Sr2FeGaO6 in P21/c / ML-DFT-r2SCAN / log moment slope with log volume 0.54
Zr2Ti2Mn7Co in P-6m2 / ML-DFT-r2SCAN / log moment slope with log volume 1.65
Sr2YCrO5 in P4/nmm / ML-r²SCAN+U / log moment slope with log volume 0.17
ZnNi3O4 in P63/mmc / ML-r²SCAN+U / log moment slope with log volume 0.16
ZrMoV in Imma / ML-DFT-r2SCAN / log moment slope with log volume 9.11
CoNi2Zn in Fm-3m / ML-DFT-r2SCAN / log moment slope with log volume 0.60
Ga2Cu2Ni2AsIr4 in P4/mmm / ML-DFT-r2SCAN / log moment slope with log volume 3.46
PbV12O30 in P1 / ML-r²SCAN+U / log moment slope with log volume 0.06
Ca6Fe2Ag2PtRh in Pm / ML-DFT-r2SCAN / log moment slope with log volume 0.38
KRb3Fe3Br12 in Cmc21 / ML-r²SCAN+U+rVV10 / log moment slope with log volume 0.05
Ba2Co2O5 in Cm / ML-r²SCAN+U / log moment slope with log volume 0.14
BaCuTiS3 in Cmcm / ML-DFT-r2SCAN / log moment slope with log volume 0.47
VCrCo2S4 in R3m / ML-r²SCAN+rVV10 / log moment slope with log volume 0.83
Mn4GeSbPt2 in F-43m / ML-DFT-r2SCAN / log moment slope with log volume 0.53
SrTeNiP2 in Immm / ML-DFT-r2SCAN / log moment slope with log volume 2.83
Ag3MnCl8 in C222 / ML-r²SCAN+U / log moment slope with log volume 0.15
ScCu3 in Pmmn / ML-DFT-r2SCAN / log moment slope with log volume 0.44
Ni2CaReO6 in R-3m / ML-DFT-r2SCAN / log moment slope with log volume 0.18
GdMnF5 in C2/c / ML-r²SCAN+U / log moment slope with log volume 0.04
SrRu5 in P-62m / ML-DFT-r2SCAN / log moment slope with log volume 4.84
ordered Sc5Sb0.5P0.5Ir2 in P21/c / ML-DFT-r2SCAN / log moment slope with log volume 1.88
Ba5Ho8V4O21 in I4/m / ML-r²SCAN+U (remark: 4f moments left out) / log moment slope with log volume 0.15
Ce3MnPd2 in Pmmm / ML-DFT-r2SCAN / log moment slope with log volume 0.75
Fe3Se8 in R-3 / ML-DFT-r2SCAN / log moment slope with log volume 0.86